Estimated by a model fitted to DFT

Task: estimate the ML-estimated r2SCAN+rVV10 result for nickel antimonide (0001)/copper(II) sulfide (0001).
Answer: work of separation 3.02 J/m²